Machine-learning estimates (not calculations):

Compound  Symmetry  Case  Theory  Remark  Result
BaMoO₄  I4₁/a, #88  N_O  ML-r2SCAN with HSE06 band edges  further charges may be stable  transition level above valence band (0/-1) 2.5 eV
a-Ti₀.₄₄Hf₀.₄Zr₀.₁₃Si₀.₀₃Ox  -  -  ML-r2SCAN+rVV10  a learned potential made the glass  density 6.4 g/cm³
amorphous Ti45Al42Si13 oxide  -  -  ML-DFT (r2SCAN)  a learned potential made the glass  static dielectric constant 14
PbSiS₄  P2₁/c, #14  (010) slab  ML-DFT (r2SCAN)  -  ionization energy 6.1 eV
NbRh on diamond(111)  -  -  ML-DFT (r2SCAN)  -  interface energy 3.3 J/m²
Li₇Nb₂O₉  P1̄, #2  -  ML-DFT (r2SCAN)  -  predicted band gap 1.8 eV
V₃Al/Al₂O₃ stack  -  -  ML-DFT (r2SCAN)  a learned potential made the glass; this method failed a lab check  effective work function 3.8 eV
Pd6Cu7  P63/mmc  -  ML-DFT (r2SCAN)  -  shear modulus 52 GPa
ordered Rb₁.₅Li₀.₅BeF₄  P2₁/c, #14  -  ML-DFT (r2SCAN)  -  static dielectric constant 6.4
BaZnZrTe₄  P2₁/m, #11  -  ML-DFT (r2SCAN)  -  formation energy -1.1 eV per atom
Te2O3F2  P-1  -  ML-r2SCAN+rVV10  without LO-TO splitting  highest zone-center phonon 774 cm⁻¹
Ba₂CaTe₃  P3̄m1, #164  Ni_Ca  ML-r2SCAN+rVV10 with HSE06 band edges  further charges may be stable  transition level above valence band (+1/0) 0.1 eV